(310)-oriented Ru3Si surface (space group I-4, No. 82)
functional: ML-r2SCAN
work function Φ: 4.80 eV

(10-10)-oriented BTi4C3 surface (space group P63/mmc, No. 194)
functional: an ML model of the study of adsorption in HSE06+D4 (starting from r²SCAN's structures)
HSE06+D4 adsorption energy of nitrogen: -2.39 eV

GaAsSb (Sb content 75%)/In0.6875Al0.3125As0.8125Sb0.1875 interface on a (001) InP substrate
functional: ML-HSE06 + spin-orbit coupling
remark: this method failed a lab check
electron barrier from the first layer into the second layer: -0.36 eV

Ru9Al8Si10 (space group P63/mmc, No. 194)
functional: ML-r2SCAN
compression modulus: 196 GPa

1L MoSe2/Nb2CS2
functional: ML-r²SCAN+rVV10
work per unit area to rigidly separate the interface: 0.37 J/m2

Sm8Bi4S3 (space group C2/m, No. 12)
functional: ML-r²SCAN+rVV10
remark: 4f levels left out
predicted electronic band gap: 0.00 eV

NaI(100) (Fm-3m) on a Ca3WO6(001) (P21/c) substrate
functional: ML-r²SCAN+rVV10
remark: this method failed a lab check
W_sep: 0.72 J/m2

PbHf0.75Ti0.25O3/PbZr0.5Ti0.5O3 interface on a (001) KNbO3 substrate
functional: an ML model of a dielectric-dependent hybrid + spin-orbit coupling
remark: this method failed a lab check
electron barrier from the first layer into the second layer: 0.18 eV